Approximate values from a learned model for possibly hypothetical materials

ML-r2SCAN+rVV10 run on VMoS4 in P-6m2, neutral V vacancy, V-rich finished: ΔEf = 6.24 eV
ML-r2SCAN+rVV10 with HSE06 band edges run on Rh(111) on a KCl(110) substrate finished: n-type barrier height = 2.80 eV
ML-DFT-r2SCAN run on Sr2ScAsO6 in Fm-3m finished: B0 = 174 GPa
ML-r2SCAN+rVV10 run on Ir(Li4H6N8)(N3)2 in P-1 finished: B0 = 26.9 GPa
ML-DFT-r2SCAN run on Pt3Mg/amorphous ZrO2, interfacial oxygen 4.5 nm⁻² (remark: a learned potential made the glass; this method failed a lab check) finished: eWF = 5.23 eV
ML-DFT-HSE06 run on CaSbF5(010) surface in Pbcm, from the bulk band edges finished: ionization potential = 8.09 eV
ML-DFT-r2SCAN run on AlP(110)–LaIr5 interface finished: interfacial energy = -0.43 J m⁻²
ML-RPBE run on Ni2Ir(107) surface in I4/mmm finished: RPBE Ead(CO) = -1.79 eV
ML-r2SCAN with HSE06 band edges run on ZnInAl4As5Te in Pmc21, As on the In site (remark: further charges may be stable) finished: (-1/0) CTL above the VBM = 1.78 eV
ML-r2SCAN+rVV10 run on Zr40Sc7AlFe4Ru28(01-12) surface in R-3m finished: surface energy per unit area = 2.43 J m⁻²
ML-r2SCAN+rVV10 with HSE06 band edges run on cubic Ir(110) contact on orthorhombic AlInN2(010) [wurtzite (10-10)] (remark: this method failed a lab check) finished: n-type barrier height = 0.81 eV
ML-DFT-HSE06 run on MgGeN2 in R-3m, Si-for-N substitution (remark: further charges may be stable) finished: (-1/0) CTL above the VBM = 2.26 eV
ML-r2SCAN+U run on CrZrWO6 in P42nm, at 300 K finished: phonon thermal conductivity of the isotopically pure crystal = 9.5 W/mK
ML-DFT-r2SCAN run on TaNbNi2B2 in Pmmm finished: plasma energy = 3.54 eV
ML-DFT-HSE06 run on K2NiBr5 in Ccc2 finished: predicted Eg = 0.50 eV
ML-DFT-r2SCAN run on In2Rh2O7 in Fd-3m finished: ΔHf = -1.32 eV/atom
ML-DD-RSH-CAM run on Ca4Sb2O in I4/mmm, Li-for-Ca substitution (remark: further charges may be stable) finished: (-1/0) CTL above the VBM = 0.00 eV
ML-DFT-r2SCAN run on Ni3Au2B2 in C2/c finished: ΔHf = -0.11 eV/atom
ML-r2SCAN with HSE06's shift run on glassy B0.39Ga0.35Al0.15P0.11O1.61 (remark: a learned potential made the glass; this method failed a lab check) finished: predicted optical band gap Eg from the Tauc plot = 5.29 eV
ML-r2SCAN+rVV10 run on C15 NdMg2(111) on tetragonal ZnF2(100) (remark: this method failed a lab check) finished: work of separation = 2.81 J m⁻²
ML-r2SCAN+rVV10 with HSE06 band edges run on CsCl-type TbZn(100) contact on rhombohedral NaLuS2(10-14) (remark: this method failed a lab check; 4f levels left out) finished: n-type barrier height = 0.33 eV
ML-r2SCAN+rVV10 run on glassy Al0.47In0.13Se0.4 (remark: a learned potential made the glass) finished: volumetric mass density = 4.03 g/cm^3
ML-r2SCAN+rVV10 run on C4H8ClF2NO2 in P21/c finished: average electron effective mass = 5.9 mₑ
ML-r2SCAN+rVV10 run on Y(0001) on an Al-ended Ti2AlC(0001) substrate (remark: this method failed a lab check) finished: work of separation = 2.63 J m⁻²
ML-DFT-r2SCAN run on Ca2YMn3Sn2O12 in P-1 finished: ΔHf = -2.51 eV/atom
ML-r2SCAN+rVV10 run on ScCdIn2(112) surface in P4/mmm finished: work function Φ = 4.03 eV
ML-r2SCAN and r2SCAN+rVV10 run on C2Li4N8O2Zn in C2/c finished: static relative permittivity = 6.32
ML-DFT-r2SCAN run on Ni3Co/amorphous HfO2 (remark: a learned potential made the glass; this method failed a lab check) finished: eWF = 4.31 eV
ML-r2SCAN+rVV10 run on NiAl(110) on HfN(001) (rock salt structure) (remark: this method failed a lab check) finished: work of separation = 2.70 J m⁻²
ML-r2SCAN+U run on Pb(VO)2(SO4)2 in P21/c finished: predicted Eg = 2.06 eV
ML-DD-RSH-CAM run on Si7MoS16 in P-6m2, S vacancy defect (remark: further charges may be stable) finished: (-1/0) CTL above the VBM = 2.46 eV
ML-r2SCAN+rVV10 run on cubic InAs(110) on rhombohedral MoS2(0001) (remark: this method failed a lab check) finished: work of separation = 0.24 J m⁻²